Estimates from a network trained on simulations for known or invented materials (not calculations):

Within ML-r²SCAN, the (11-26) Sr2CaMn2F10 surface (R3) is found to have an E_vac − E_VBM of 5.13 eV.
The (112) surface of AgBiW2O8 (C2/m) was studied in ML-r²SCAN, where its E_vac − E_VBM equals 6.91 eV.
the (100) Ce(SeO3)2 surface (P2_1/c) was studied in ML-r²SCAN, where its E_vac − E_VBM equals 7.44 eV.
Within ML-r²SCAN, the (10-2) K3GaS3 surface (P2_1/c) is found to have an E_vac − E_VBM of 4.00 eV.
Within ML-r²SCAN, the (011) surface of SrCa3N2Br2 (Pm) is found to have an E_vac − E_VBM of 3.59 eV.
the (110) Li2TiSO6 surface (P2/c) was studied in ML-r²SCAN, where its E_vac − E_VBM equals 7.15 eV.
Within ML-r²SCAN, the (110) K5NbO5 surface (C2/c) is found to have an E_vac − E_VBM of 2.79 eV.
Within ML-r²SCAN+rVV10, the (110) surface of Sr2Nd6Zn3Sb2Pb3O22 (C2/c) (remark: 4f levels left out) is found to have an E_vac − E_VBM of 4.93 eV.
The (011) surface of Rb2BiGaSe4 (P2/c) was studied in ML-r²SCAN, where its E_vac − E_VBM equals 4.66 eV.
Within ML-r²SCAN+rVV10, the (001) Mg3GaN3 surface (P2/m) is found to have an E_vac − E_VBM of 4.00 eV.
The (110) surface of Rb(As4Sn6)(BF4) (F-43m) was studied in ML-r²SCAN, where its E_vac − E_VBM equals 4.45 eV.
The (100) surface of PbCu2O4 (P4/mnc) was studied in ML-r²SCAN+U+rVV10, where its E_vac − E_VBM equals 6.12 eV.
Within ML-r²SCAN, the (21-30) surface of WB3As5 (P63mc) is found to have an E_vac − E_VBM of 5.01 eV.
Within ML-r²SCAN+rVV10, the (001) Al4Ge3SiSe4 surface (Pm) is found to have an E_vac − E_VBM of 5.01 eV.
Within ML-r²SCAN+U, the (001) Zn3Ge2Nb2O12 surface (I4/mmm) is found to have an E_vac − E_VBM of 7.04 eV.
the (100) GaAlO3 surface (C2/m) was studied in ML-r²SCAN+rVV10, where its E_vac − E_VBM equals 7.16 eV.
the (101) GaTi2AsO8 surface (I-42d) was studied in ML-r²SCAN, where its E_vac − E_VBM equals 7.54 eV.
the (100) NbVO5 surface (Pnma) was studied in ML-r²SCAN+rVV10, where its E_vac − E_VBM equals 8.64 eV.
The (100) surface of Mn5CrO6 (P42/mmc) was studied in ML-r²SCAN, where its E_vac − E_VBM equals 3.45 eV.
the (001) RbYCd2Te4 surface (C2/m) was studied in ML-r²SCAN+rVV10, where its E_vac − E_VBM equals 3.23 eV.
the (02-27) Mg5TeS4 surface (R3m) was studied in ML-r²SCAN, where its E_vac − E_VBM equals 5.21 eV.
the (10-1) AgGd(CO3)2 surface (P2_1/m) was studied in ML-r²SCAN+rVV10, where its E_vac − E_VBM equals 6.02 eV.
the (112) TaCrCu5SnO10 surface (P4/nmm) was studied in ML-r²SCAN+U, where its E_vac − E_VBM equals 5.35 eV.
Within ML-r²SCAN+rVV10, the (101) MgHgZn2Se4 surface (I-42m) is found to have an E_vac − E_VBM of 6.00 eV.